Neural-network predictions for possibly hypothetical materials:

orthorhombic RbBeVO4 (space group Pnma) was studied in ML-r2SCAN+SOC, where its valence spin splitting coefficient α equals 0.0000 eV Å.
orthorhombic ordered Ba0.25Sr0.5Ca0.25 (space group Immm) was studied in ML-r2SCAN, where its cohesive energy equals 1.88 eV/atom.
Within ML-r2SCAN, SrNb4B4 (space group P42/n) is found to have a unscreened plasma energy of free electrons of 2.78 eV.
Within ML-r2SCAN, tetragonal La3Ga3Ag6Au2 (space group P-4m2) is found to have a lowest plasmon of 10.9 eV.